# Values estimated by a neural network for materials that may not exist

ML-r2SCAN+rVV10 with HSE06 band edges predicts that the tetragonal BiOBr(001)/rhombohedral Sr<sub>2</sub>NI(10-14) interface has a valence offset (film less substrate) of -2.8 eV.
ML-r2SCAN+rVV10 with HSE06 band edges predicts that the cubic ZnSe<sub>2</sub>(110)/trigonal ZrSe<sub>2</sub>(0001) interface has a valence offset (film less substrate) of 0.3 eV.
ML-r2SCAN+rVV10 with HSE06 band edges predicts that the tetragonal BaCu<sub>2</sub>O<sub>2</sub>(001)/trigonal CaO<sub>2</sub>H<sub>2</sub>(0001) interface has a valence offset (film less substrate) of 2.9 eV.
ML-r2SCAN+rVV10 with HSE06 band edges gives the rhombohedral LaAlO<sub>3</sub>(11-20)/orthorhombic As<sub>2</sub>SO<sub>6</sub>(001) interface a valence offset (film less substrate) of 0.4 eV.
ML-r2SCAN+rVV10 with HSE06 band edges predicts that the cubic NaBr(100)/cubic TiPtGe(110) interface has a valence offset (film less substrate) of -3.7 eV.
ML-r2SCAN+rVV10 with HSE06 band edges gives the SiO<sub>2</sub>(001) (P4<sub>1</sub>2<sub>1</sub>2)/fergusonite NdNbO<sub>4</sub>(110) interface, lattice match 2 (remark: 4f levels left out) a valence offset (film less substrate) of -1.1 eV.
ML-r2SCAN+rVV10 with HSE06 band edges gives the trigonal ThCu<sub>2</sub>P<sub>2</sub>(0001)/cubic Ar(111) interface a valence offset (film less substrate) of 6.3 eV.
ML-r2SCAN+rVV10 with HSE06 band edges gives the rhombohedral AlF<sub>3</sub>(01-12)/GeSe<sub>2</sub>(0001) (P-3m1) interface a valence offset (film less substrate) of -6.8 eV.
ML-r2SCAN+rVV10 with HSE06 band edges predicts that the tetragonal AlInP<sub>2</sub>(100) [zincblende (110)]/orthorhombic PtF<sub>4</sub>(110) interface has a valence offset (film less substrate) of 1.3 eV.
ML-r2SCAN+rVV10 with HSE06 band edges gives the tetragonal BaO<sub>2</sub>(001)/perovskite CaSnO<sub>3</sub>(010) interface a valence offset (film less substrate) of 0.7 eV.
ML-r2SCAN+rVV10 with HSE06 band edges gives the cubic KMgF<sub>3</sub>(100)/cubic GaAs(110) interface a valence offset (film less substrate) of -4.4 eV.
ML-r2SCAN+rVV10 with HSE06 band edges predicts that the monoclinic ZnWO<sub>4</sub>(010)/skutterudite IrAs<sub>3</sub>(100) interface has a valence offset (film less substrate) of -3.5 eV.
ML-r2SCAN+rVV10 with HSE06 band edges gives the rhombohedral CuRhO<sub>2</sub>(10-14)/cubic BaSnO<sub>3</sub>(100) interface a valence offset (film less substrate) of 1.3 eV.
ML-r2SCAN+rVV10 with HSE06 band edges gives P42/mnm SnO2(100) on P3121 Te(10-10) a valence offset (film less substrate) of -3.3 eV.
ML-r2SCAN+rVV10 with HSE06 band edges gives the hexagonal MoSe<sub>2</sub>(0001)/tetragonal CdZnTe<sub>2</sub>(100) [zincblende (110)] interface, lattice match 3 a valence offset (film less substrate) of 0.0 eV.
ML-r2SCAN+rVV10 with HSE06 band edges predicts that the monoclinic NdS<sub>2</sub>(011)/stannite Cu<sub>2</sub>CdSnTe<sub>4</sub>(001) interface (remark: 4f levels left out) has a valence offset (film less substrate) of -0.6 eV.
ML-r2SCAN+rVV10 with HSE06 band edges predicts that the orthorhombic BaSiN<sub>2</sub>(010)/hexagonal WS<sub>2</sub>(0001) interface has a valence offset (film less substrate) of 0.7 eV.
ML-r2SCAN+rVV10 with HSE06 band edges predicts that P-4m2 AlInAs2(112) [zincblende (110)] on R-3c IrF3(0001) has a valence offset (film less substrate) of 1.0 eV.
ML-r2SCAN+rVV10 with HSE06 band edges gives the α-B<sub>6</sub>O(0001)/rhombohedral MoS<sub>2</sub>(0001) interface a valence offset (film less substrate) of -2.1 eV.
ML-r2SCAN+rVV10 with HSE06 band edges gives the cubic BaSnO<sub>3</sub>(110)/SiO<sub>2</sub>(100) (I-42d) interface a valence offset (film less substrate) of 1.7 eV.
ML-r2SCAN+rVV10 with HSE06 band edges predicts that the rhombohedral AlF<sub>3</sub>(01-12)/tetragonal AuI(001) interface has a valence offset (film less substrate) of -7.2 eV.
ML-r2SCAN+rVV10 with HSE06 band edges predicts that the trigonal La<sub>2</sub>O<sub>2</sub>S(01-11)/tetragonal SnO<sub>2</sub>(110) interface, lattice match 3 has a valence offset (film less substrate) of 1.9 eV.
ML-r2SCAN+rVV10 with HSE06 band edges gives the tetragonal Cs<sub>2</sub>HgO<sub>2</sub>(001)/cubic BaSnO<sub>3</sub>(110) interface, lattice match 3 a valence offset (film less substrate) of 2.4 eV.
ML-r2SCAN+rVV10 with HSE06 band edges predicts that the tetragonal Ca<sub>4</sub>As<sub>2</sub>O(001)/monoclinic TaON(100) interface has a valence offset (film less substrate) of 2.5 eV.